Estimates, from a fitted model

Columns: ML-estimated Young's modulus [GPa]; ML-estimated thermal conductivity [W/(m K)]; ML-estimated Debye temperature [K]
ZrAl0.9504Be0.0096: 168, 22, 409
Ta0.47V0.53C: 495, 27, 700
Ta0.61V0.39: 137, 16, 257
Mn0.2Pt0.8: 231, 40, 265
HfNbTaVZrC5 [Fm-3m]: 452, 14, 601
Nb2C: 287, 38, 494
InS2: 60, 2.4, 248
Yb3AlBr: 54, 1.0, 181
AlVB: 330, 33, 794
Nd3Ni2Tl2O3: 101, 7.3, 239
Si2H2O5: 66, 3.9, 501
Ba0.85MgZn0.15Sb2 [Pnma]: 58, 1.2, 222
C0.24Cr0.76: 352, 12, 655
Ni(BF4)F: 54, 3.4, 380
Cs2CdTe8Ge3: 22.0, 0.49, 130
Ta0.26Fe0.74: 244, 19, 382
CeMg6Cu3: 75, 28, 317
Na2Ga0.16Ge0.84Se3: 25.6, 0.76, 193
P0.1V2RuAs0.9: 251, 12, 425
GeNiRu: 197, 6.4, 340
Na4SeO5: 76, 2.3, 430
Pt0.9Rh0.1: 184, 52, 243
In2BSe: 59, 13, 205
Pt3.04Al0.792O0.088Ta0.08: 237, 14, 282